Estimated by a model fitted to DFT

Compound; Symmetry; Case; Functional; Remark; Result
cubic InP; #216; H_i-Re_In complex; surrogate DFT-HSE06; -; E_b for Re_In•• + H_i• -> (Re_In–H_i)••• (positive = bound) -0.5 eV
TiO2; P42/mnm; W migration by the interstitial mechanism, rutile, charge +4; estimated DFT-r2SCAN; -; migration barrier 1.75 eV
hafnon (HfSiO4); -; S_O-Hf_O complex; ML-estimated DFT-HSE06; -; E_b for Hf_O× + S_O× -> (Hf_O–S_O)× (positive = bound) 1.08 eV
ZnSe; F-43m; Fe migration by the interstitial mechanism, zinc-blende, charge 0; ML-estimated DFT-HSE06; -; migration barrier 0.51 eV
alpha-quartz SiO2; #154; K_i-V_Si complex; ML-estimated DFT-HSE06; -; E_b for Fermi energy at the valence band edge (positive = bound) 1.13 eV
wurtzite ZnO; P63mc; Sn on Zn's site next to interstitial Mn; estimated DFT-HSE06; -; E_b for Sn_Zn•• + Mn_i•• -> (Sn_Zn–Mn_i)•••• (positive = bound) -1.7 eV
4H-SiC; P63mc; As on C's site next to Pd on C's site; ML-estimated DFT-HSE06; -; E_b for As_C• + Pd_C′ -> (As_C–Pd_C)× (positive = bound) 0.4 eV
monoclinic HfO2; #14; Mn_i-Ba_Hf complex; surrogate DFT-HSE06; -; E_b for Ba_Hf′′ + Mn_i••• -> (Ba_Hf–Mn_i)• (positive = bound) 2.09 eV
2H-MoS2; -; Si_Mo-O_S complex; ML-DFT-HSE06; shallow levels aren't counted; ε(−1/−2) − E_v 0.81 eV
Ge-I; -; Li_i-Li_i complex; ML-predicted DFT-HSE06; -; E_b for Fermi energy at the conduction band edge (positive = bound) 0 eV
cubic Sc2O3; #206; vanadium interstitial adjacent to titanium at the scandium position; ML-predicted DFT-HSE06; -; E_b for neutral pair from neutral constituents (positive = bound) 0.88 eV
beta-Si3N4; -; O_i-V_N complex; ML-estimated DFT-HSE06; -; E_b for V_N• + O_i′′ -> (V_N–O_i)′ (positive = bound) 4.12 eV
rhombohedral AlLaO3; -; sulfur diffusing interstitially, q=-2; ML-predicted DFT-r2SCAN; -; migration barrier 1.27 eV
diamond cubic Si; -; F_Si-Bi_Si complex; surrogate DFT-HSE06; -; E_b for Bi_Si• + F_Si× -> (Bi_Si–F_Si)• (positive = bound) 1.41 eV
tetragonal SnO; -; V_O-Si_Sn complex; estimated DFT-HSE06; -; E_b for Fermi energy at the valence band edge (positive = bound) 0.28 eV
hexagonal BN; -; Fe_i-Ag_B complex; ML-estimated DFT-HSE06; shallow levels aren't counted; acceptor ionization energy (0/−1) 2.57 eV
alpha-Al2O3; -; Sc_Al-Fe_Al complex; ML-predicted DFT-HSE06; -; E_b for Fe_Al′′ + Sc_Al× -> (Fe_Al–Sc_Al)′′ (positive = bound) 0.5 eV
bixbyite In2O3; Ia-3; interstitial Mn next to interstitial Mn; ML-predicted DFT-HSE06; -; E_b for neutral pair from neutral constituents (positive = bound) 0.63 eV
β-Ga2O3; C2/m; Re on Ga's site next to W on Ga's site; estimated DFT-HSE06; -; E_b for Re_Ga•• + W_Ga•• -> (Re_Ga–W_Ga)•••• (positive = bound) -1.4 eV
wurtzite GaN; -; Cu_i-Be_i complex; ML-DFT-HSE06; -; E_b for Be_i•• + Cu_i′ -> (Be_i–Cu_i)• (positive = bound) 1.92 eV
rutile GeO2; -; V_O-Ag_Ge complex; estimated DFT-HSE06; -; E_b for Ag_Ge′′′ + V_O•• -> (Ag_Ge–V_O)′ (positive = bound) 3.49 eV
w-AlN; -; Y_Al-Fe_Al complex; estimated DFT-HSE06; shallow levels aren't counted; acceptor ionization energy (0/−1) 3.32 eV
BAs; F-43m; Ag migration by the vacancy mechanism, zinc-blende, on B's site, paired with a vacancy of B, charge 0; estimated DFT-r2SCAN; -; migration barrier 3.29 eV
bixbyite Y2O3; -; Mn replacing Y paired with Fe replacing Y; estimated DFT-HSE06; -; E_b for Fe_Y′′ + Mn_Y′ -> (Fe_Y–Mn_Y)′′′ (positive = bound) -0.08 eV